# Predictions of a model fitted to DFT for real and hypothetical materials

Within ML-r²SCAN, a dilute Ga impurity in Al is found to have a solution enthalpy referenced to the pure solute element of 0.3 eV. Within ML-r²SCAN, a dilute Mn impurity in hexagonal In in P6_3/mmc, no. 194 is found to have a solution enthalpy referenced to the pure solute element of 0.5 eV. A dilute Ni impurity in Bi-II was studied in ML-r²SCAN+rVV10, where its solution enthalpy referenced to the pure solute element equals 1.3 eV. A dilute Fe impurity in bcc Co was studied in ML-r²SCAN, where its solution enthalpy referenced to the pure solute element equals 0.0 eV. A dilute Ni impurity in Ag was studied in ML-r²SCAN, where its solution enthalpy referenced to the pure solute element equals 0.9 eV. A dilute Au impurity in hexagonal Ga in P6_3/mmc, no. 194 was studied in ML-r²SCAN, where its solution enthalpy referenced to the pure solute element equals 0.0 eV. Within ML-r²SCAN, a dilute Co impurity in hexagonal Zr in P6_3/mmc, no. 194 is found to have a solution enthalpy referenced to the pure solute element of 1.0 eV. A dilute Sn solute in W in Pm-3n was studied in ML-r²SCAN, where its solution enthalpy referenced to the pure solute element equals 1.6 eV. A dilute Ag solute in Mg in Fm-3m was studied in ML-r²SCAN, where its solution enthalpy referenced to the pure solute element equals -0.2 eV. Within ML-r²SCAN, a dilute V impurity in hexagonal Ni in P6_3/mmc, no. 194 is found to have a solution enthalpy referenced to the pure solute element of -0.9 eV. A dilute Sr impurity in cubic Mn in P4_132, no. 213 was studied in ML-r²SCAN, where its solution enthalpy referenced to the pure solute element equals 3.0 eV. A dilute Hf impurity in Mo was studied in ML-r²SCAN, where its solution enthalpy referenced to the pure solute element equals -0.5 eV. A dilute Sc impurity in Cu was studied in ML-r²SCAN, where its solution enthalpy referenced to the pure solute element equals 0.0 eV.